{"formula": "monoclinic Ga₃Ir₂NiTi₁₂V₂", "sg": "C2, #5", "xc": "ML-DFT-r2SCAN", "rms Fermi velocity ⟨v_F²⟩^(1/2) [×10⁵ m/s]": 1.41}
{"formula": "rhombohedral C₂NbW₂", "sg": "R3̄m, #166", "xc": "ML-DFT-r2SCAN", "rms Fermi velocity ⟨v_F²⟩^(1/2) [×10⁵ m/s]": 6.51}
{"formula": "rhombohedral Ag₃AuCa₄", "sg": "R3̄m, #166", "xc": "ML-DFT-r2SCAN", "rms Fermi velocity ⟨v_F²⟩^(1/2) [×10⁵ m/s]": 6.48}
{"formula": "monoclinic Cu₂Ni₃W", "sg": "P2₁/m, #11", "xc": "ML-DFT-r2SCAN", "rms Fermi velocity ⟨v_F²⟩^(1/2) [×10⁵ m/s]": 3.02}
{"formula": "monoclinic BaNi₂Sb₂", "sg": "C2/m, #12", "xc": "ML-DFT-r2SCAN", "rms Fermi velocity ⟨v_F²⟩^(1/2) [×10⁵ m/s]": 4.50}
{"formula": "tetragonal Cu₂V", "sg": "I4/mmm, #139", "xc": "ML-DFT-r2SCAN", "rms Fermi velocity ⟨v_F²⟩^(1/2) [×10⁵ m/s]": 4.58}
{"formula": "ScInNiCu", "sg": "F-43m", "xc": "ML-DFT-r2SCAN", "rms Fermi velocity ⟨v_F²⟩^(1/2) [×10⁵ m/s]": 5.24}
{"formula": "tetragonal AcMg₄Tl₂", "sg": "P4₂/mnm, #136", "xc": "ML-DFT-r2SCAN", "rms Fermi velocity ⟨v_F²⟩^(1/2) [×10⁵ m/s]": 5.08}
{"formula": "tetragonal K₂Mo₂OSc₂", "sg": "I4/mmm, #139", "xc": "ML-DFT-r2SCAN", "rms Fermi velocity ⟨v_F²⟩^(1/2) [×10⁵ m/s]": 3.15}
{"formula": "Ac2SnSe5", "sg": "Pbam", "xc": "ML-r2SCAN+rVV10", "rms Fermi velocity ⟨v_F²⟩^(1/2) [×10⁵ m/s]": 2.61}
{"formula": "trigonal AlGa₂La₉Ni₉", "sg": "P31m, #157", "xc": "ML-DFT-r2SCAN", "rms Fermi velocity ⟨v_F²⟩^(1/2) [×10⁵ m/s]": 2.32}
{"formula": "Pd5Al2", "sg": "P4/mmm", "xc": "ML-DFT-r2SCAN", "rms Fermi velocity ⟨v_F²⟩^(1/2) [×10⁵ m/s]": 6.54}
{"formula": "cubic Ag₁₂Hf₂Mn₃Y", "sg": "F4̄3m, #216", "xc": "ML-DFT-r2SCAN", "rms Fermi velocity ⟨v_F²⟩^(1/2) [×10⁵ m/s]": 3.67}
{"formula": "orthorhombic BCu₆O₈", "sg": "F222, #22", "xc": "ML-r2SCAN+U", "rms Fermi velocity ⟨v_F²⟩^(1/2) [×10⁵ m/s]": 1.22}
{"formula": "Sr2Ni7Si3", "sg": "P2/m", "xc": "ML-DFT-r2SCAN", "rms Fermi velocity ⟨v_F²⟩^(1/2) [×10⁵ m/s]": 3.19}
{"formula": "trigonal Au₄La₂MgSn", "sg": "P3̄m1, #164", "xc": "ML-DFT-r2SCAN", "rms Fermi velocity ⟨v_F²⟩^(1/2) [×10⁵ m/s]": 4.84}
{"formula": "tetragonal WZn₁₂", "sg": "I4/mmm, #139", "xc": "ML-DFT-r2SCAN", "rms Fermi velocity ⟨v_F²⟩^(1/2) [×10⁵ m/s]": 7.05}
{"formula": "tetragonal Ag₃Ca₁₁Mn₂Pd₃", "sg": "P4/mmm, #123", "xc": "ML-DFT-r2SCAN", "rms Fermi velocity ⟨v_F²⟩^(1/2) [×10⁵ m/s]": 3.37}
{"formula": "tetragonal Co₉GaNi₂₄Ti₂", "sg": "P4/mmm, #123", "xc": "ML-DFT-r2SCAN", "rms Fermi velocity ⟨v_F²⟩^(1/2) [×10⁵ m/s]": 2.51}
{"formula": "AlTa4Nb", "sg": "P-3m1", "xc": "ML-DFT-r2SCAN", "rms Fermi velocity ⟨v_F²⟩^(1/2) [×10⁵ m/s]": 3.65}
{"formula": "tetragonal Ga₄Nb₂Sc", "sg": "I4/mmm, #139", "xc": "ML-DFT-r2SCAN", "rms Fermi velocity ⟨v_F²⟩^(1/2) [×10⁵ m/s]": 5.02}
{"formula": "Yb4Pt2O", "sg": "I4/mmm", "xc": "ML-DFT-r2SCAN", "rms Fermi velocity ⟨v_F²⟩^(1/2) [×10⁵ m/s]": 2.17}
{"formula": "cubic Ge₃LaPd", "sg": "Pm3̄m, #221", "xc": "ML-DFT-r2SCAN", "rms Fermi velocity ⟨v_F²⟩^(1/2) [×10⁵ m/s]": 6.59}
{"formula": "monoclinic CCoSi₂WY₂", "sg": "Cm, #8", "xc": "ML-DFT-r2SCAN", "rms Fermi velocity ⟨v_F²⟩^(1/2) [×10⁵ m/s]": 2.73}
{"formula": "tetragonal As₄CuLa₂Rh₃", "sg": "P4̄m2, #115", "xc": "ML-DFT-r2SCAN", "rms Fermi velocity ⟨v_F²⟩^(1/2) [×10⁵ m/s]": 4.88}
{"formula": "PbVS3", "sg": "Pnma", "xc": "ML-r2SCAN+rVV10", "rms Fermi velocity ⟨v_F²⟩^(1/2) [×10⁵ m/s]": 2.05}
{"formula": "orthorhombic Ag₂AuCo₁₂Cu₂Pt", "sg": "Cmcm, #63", "xc": "ML-DFT-r2SCAN", "rms Fermi velocity ⟨v_F²⟩^(1/2) [×10⁵ m/s]": 4.46}
{"formula": "Ge4CoGa", "sg": "P4/mcc", "xc": "ML-DFT-r2SCAN", "rms Fermi velocity ⟨v_F²⟩^(1/2) [×10⁵ m/s]": 5.78}
{"formula": "Sr6V9Ge12Bi3AsW3", "sg": "Pm", "xc": "ML-DFT-r2SCAN", "rms Fermi velocity ⟨v_F²⟩^(1/2) [×10⁵ m/s]": 2.66}
{"formula": "orthorhombic Ga₃Pt₂W", "sg": "Pmc2₁, #26", "xc": "ML-DFT-r2SCAN", "rms Fermi velocity ⟨v_F²⟩^(1/2) [×10⁵ m/s]": 4.89}
{"formula": "monoclinic As₂BLa₄Se", "sg": "P2/m, #10", "xc": "ML-r2SCAN+rVV10", "rms Fermi velocity ⟨v_F²⟩^(1/2) [×10⁵ m/s]": 3.56}
{"formula": "orthorhombic FePd₃Sr₄", "sg": "Pmm2, #25", "xc": "ML-DFT-r2SCAN", "rms Fermi velocity ⟨v_F²⟩^(1/2) [×10⁵ m/s]": 3.35}